Machine-learning estimates, not calculations

According to ML-estimated r²SCAN+rVV10, the tetragonal MoO2(101)/Ti3Se4(10-10) interface has a work of separation of 2.09 J/m^2.
According to ML-estimated r²SCAN+rVV10, the AlSb(110)/NiBr2(0001) interface has a work of separation of 0.24 J/m^2.
According to ML-estimated r²SCAN+rVV10, Pmn21 WTe2(001) on P42/mnm V8N(100) has a work of separation of 1.91 J/m^2.
At the ML-estimated r²SCAN+rVV10 level, Sb(0001) bonded to B-terminated NbB2(0001) (remark: this method has passed no lab check, and failed one on pairs that react) shows a work of separation of 0.91 J/m^2.
According to ML-estimated r²SCAN+rVV10, the Ti9Se2(010)/CoSn(0001) interface has a work of separation of 3.06 J/m^2.
At the ML-estimated r²SCAN+rVV10 level, Fm-3m KCl(100) on Pnma PbBr2(100) shows a work of separation of 0.18 J/m^2.
According to ML-estimated r²SCAN+rVV10, the PdCoO2(0001)/GdAlO3(110) interface (remark: this method failed a lab check: work of separation) has a work of separation of 2.28 J/m^2.
At the ML-estimated r²SCAN+rVV10 level, the AgCoO2(0001)/CaWO4(112) interface shows a work of separation of 0.77 J/m^2.
At the ML-estimated r²SCAN+rVV10 level, the BeTe(110)/AlInP2(100) [zincblende (110)] interface shows a work of separation of 1.68 J/m^2.
At the ML-estimated r²SCAN+rVV10 level, the Nb(100)/LaOCl(001) interface (remark: this method failed a lab check: work of separation) shows a work of separation of 0.76 J/m^2.
According to ML-estimated r²SCAN+rVV10, I41md TaP(001) on I4/mmm TiAl3(101) has a work of separation of 4.09 J/m^2.
According to ML-estimated r²SCAN+rVV10, the Ta2Ni(101)/NbAs(001) interface has a work of separation of 4.86 J/m^2.
According to ML-estimated r²SCAN+rVV10, P63/mmc Os(10-11) on P63mc CdS(11-20) (remark: this method failed a lab check: work of separation) has a work of separation of 2.19 J/m^2.
At the ML-estimated r²SCAN+rVV10 level, the CsICl2(01-12)/RbLuS2(0001) interface shows a work of separation of 0.24 J/m^2.
According to ML-estimated r²SCAN+rVV10, the Pd13Te3(100)/Cs(100) interface has a work of separation of 1.44 J/m^2.
According to ML-estimated r²SCAN+rVV10, the GaAs(110)/Ca3WO6(10-1) interface has a work of separation of 0.99 J/m^2.
According to ML-estimated r²SCAN+rVV10, P6/mmm YCo5(0001) on Im-3m Na(100) has a work of separation of 1.58 J/m^2.
At the ML-estimated r²SCAN+rVV10 level, the Al(111)/Cr(110) interface shows a work of separation of 3.83 J/m^2.
At the ML-estimated r²SCAN+rVV10 level, the Pt3Si(110)/CaAg(010) interface shows a work of separation of 2.71 J/m^2.
At the ML-estimated r²SCAN+rVV10 level, the RuO2(110)/TaP(101) interface shows a work of separation of 2.75 J/m^2.
At the ML-estimated r²SCAN+rVV10 level, P63/mcm Hf5Si3(10-10) on I4/mmm Gd2BiO2(001) shows a work of separation of 2.79 J/m^2.
According to ML-estimated r²SCAN+rVV10, C2/m Pt3Si(110) on Pa-3 RuTe2(100) (remark: this method failed a lab check: work of separation) has a work of separation of 1.64 J/m^2.
According to ML-estimated r²SCAN+rVV10, the TaB2(10-11)/Ti2GaC(0001) interface has a work of separation of 4.67 J/m^2.
At the ML-estimated r²SCAN+rVV10 level, the ScAl3(100)/ThO2(111) interface (remark: this method failed a lab check: work of separation) shows a work of separation of 1.15 J/m^2.
According to ML-estimated r²SCAN+rVV10, the Bi4Se3(0001)/Sn(100) interface has a work of separation of 0.5 J/m^2.
At the ML-estimated r²SCAN+rVV10 level, the Co2FeAl(111)/Nb3B2(111) interface shows a work of separation of 4.66 J/m^2.
According to ML-estimated r²SCAN+rVV10, Pm-3m Ti3InN(111) on Pnna BiNbO4(010) (remark: this method failed a lab check: work of separation) has a work of separation of 2.21 J/m^2.
At the ML-estimated r²SCAN+rVV10 level, the YPt2(100)/Ir(100) interface shows a work of separation of 4.51 J/m^2.
At the ML-estimated r²SCAN+rVV10 level, the PrPt2(111)/MoC(10-10) interface shows a work of separation of 3.77 J/m^2.
At the ML-estimated r²SCAN+rVV10 level, the PtSi(101)/AgInS2(101) interface (remark: this method failed a lab check: work of separation) shows a work of separation of 1.21 J/m^2.
At the ML-estimated r²SCAN+rVV10 level, Cmcm YSi(001) on Cmcm YGe(010) shows a work of separation of 1.8 J/m^2.
At the ML-estimated r²SCAN+rVV10 level, TiN(001) bonded to Ta2O5(110) (remark: this method failed a lab check: a work of adhesion's change between two substrates) shows a work of separation of 1.56 J/m^2.